Surrogate-model predictions

According to ML-predicted HSE06, a S–Ni defect pair (S_Si–Niᵢ) in silicon has a pairing energy for S_Si⁺¹ + Niᵢ⁰ -> (S_Si–Niᵢ)⁺¹ (energy cost of separating the pair) of 0.2 eV.

At the ML-estimated HSE06 level, a Mg–K defect pair (Mg_Zr–Kᵢ) in monoclinic zirconia in P2₁/c, no. 14 shows a pairing energy for Fermi energy at mid-gap (energy cost of separating the pair) of 1.13 eV.

According to estimated HSE06, a Fe–Na defect pair (Feᵢ–Naᵢ) in diamond (carbon) has a pairing energy for neutral pair from neutral constituents (energy cost of separating the pair) of 2.53 eV.

At the ML-HSE06 level, a Mn–Cu defect pair (Mn_Hf–Cuᵢ) in monoclinic hafnium oxide in P2₁/c, no. 14 shows a pairing energy for neutral pair from neutral constituents (energy cost of separating the pair) of 4.69 eV.

At the ML-HSE06 level, a Nb–K defect pair (Nb_Zn–Kᵢ) in zinc oxide shows a pairing energy for Nb_Zn⁺² + Kᵢ⁺¹ -> (Nb_Zn–Kᵢ)⁺³ (energy cost of separating the pair) of -0.89 eV.

At the ML-HSE06 level, a Mo–P defect pair (Mo_In–P_O) in bixbyite indium oxide shows a pairing energy for Mo_In⁺³ + P_O⁺⁵ -> (Mo_In–P_O)⁺⁸ (energy cost of separating the pair) of -3.83 eV.

At the ML-predicted HSE06 level, a N–Li defect pair (N_F–Liᵢ) in alpha-calcium fluoride shows a pairing energy for N_F⁰ + Liᵢ⁺¹ -> (N_F–Liᵢ)⁺¹ (energy cost of separating the pair) of 0.39 eV.

According to ML-HSE06, a C–Ga defect pair (C_Ga–Gaᵢ) in gallium nitride has a pairing energy for C_Ga⁺¹ + Gaᵢ⁺¹ + 2 e⁻ -> (C_Ga–Gaᵢ)⁰ (energy cost of separating the pair) of 4.29 eV.

At the ML-HSE06 level, Ba on Al's site next to Be on Al's site in rhombohedral LaAlO3 in R-3c shows a pairing energy for Ba_Al⁰ + Be_Al⁻¹ -> (Ba_Al–Be_Al)⁻¹ (energy cost of separating the pair) of 0.82 eV.

According to ML-estimated HSE06, a N–Zr defect pair (N_B–Zr_B) in hexagonal boron nitride has a pairing energy for Fermi energy at mid-gap (energy cost of separating the pair) of 1.23 eV.

At the surrogate HSE06 level, an As–Fe defect pair (As_Al–Fe_Al) in aluminum nitride shows a pairing energy for neutral pair from neutral constituents (energy cost of separating the pair) of 0.65 eV.

At the ML-estimated HSE06 level, a Mo–S defect pair (Mo_Sn–S_O) in α-tin monoxide shows a pairing energy for Mo_Sn⁺² + S_O⁰ -> (Mo_Sn–S_O)⁺² (energy cost of separating the pair) of -0.01 eV.

According to ML-HSE06, a C–C defect pair (C_O–Cᵢ) in tetragonal germanium dioxide has a pairing energy for C_O⁺² + Cᵢ⁺² -> (C_O–Cᵢ)⁺⁴ (energy cost of separating the pair) of 2.17 eV.

According to ML-predicted HSE06, In on La's site next to Si on La's site in hexagonal La2O3 in P-3m1 has a pairing energy for neutral pair from neutral constituents (energy cost of separating the pair) of 0.25 eV.

According to ML-estimated HSE06, Mg on Ga's site next to Zr on Ga's site in zinc-blende GaAs in F-43m has a pairing energy for neutral pair from neutral constituents (energy cost of separating the pair) of 1.65 eV.

According to surrogate HSE06, an As–Mg defect pair (As_Si–Mg_Ge) in zinc blende SiGe in F4̄3m, no. 216 (ordered alloy structure) has a pairing energy for Fermi energy at mid-gap (energy cost of separating the pair) of 1.2 eV.

According to ML-predicted HSE06, a Cl–Mo defect pair (Cl_O–Mo_Cu) in cuprite cuprous oxide has a pairing energy for Cl_O⁻¹ + Mo_Cu⁺¹ -> (Cl_O–Mo_Cu)⁰ (energy cost of separating the pair) of 0.88 eV.

According to ML-predicted HSE06, Mg on Mo's site next to interstitial F in 2H-MoS2 in P63/mmc has a pairing energy for Mg_Mo⁰ + Fᵢ⁻¹ + h⁺ -> (Mg_Mo–Fᵢ)⁰ (energy cost of separating the pair) of 1.04 eV.

According to ML-HSE06, a Cl–Hf defect pair (Cl_O–Hf_Al) in theta-alumina in C2/m, no. 12 has a pairing energy for Cl_O⁺¹ + Hf_Al⁺¹ -> (Cl_O–Hf_Al)⁺² (energy cost of separating the pair) of -0.65 eV.

According to surrogate HSE06, a Ta–vacancy defect pair (Ta_Y–V_O) in bixbyite yttrium oxide has a pairing energy for Ta_Y⁺² + V_O⁺¹ -> (Ta_Y–V_O)⁺³ (energy cost of separating the pair) of -0.34 eV.

At the ML-estimated HSE06 level, a Be–Cu defect pair (Be_Hf–Cu_Hf) in hafnium silicate in I4₁/amd, no. 141 shows a pairing energy for neutral pair from neutral constituents (energy cost of separating the pair) of 1.4 eV.

At the surrogate HSE06 level, Sn on Mg's site next to a vacancy of Mg in MgO in Fm-3m shows a pairing energy for Fermi energy at mid-gap (energy cost of separating the pair) of 1.94 eV.

According to surrogate HSE06, a B–vacancy defect pair (B_Hf–V_O) in HZO in Pc, no. 7 (ordered alloy structure) has a pairing energy for B_Hf⁻³ + V_O⁻² -> (B_Hf–V_O)⁻⁵ (energy cost of separating the pair) of 0.47 eV.

According to surrogate HSE06, a B–La defect pair (B_Ga–La_Ga) in IGZO in P2/m, no. 10 (ordered alloy structure) has a pairing energy for Fermi energy at mid-gap (energy cost of separating the pair) of 0.51 eV.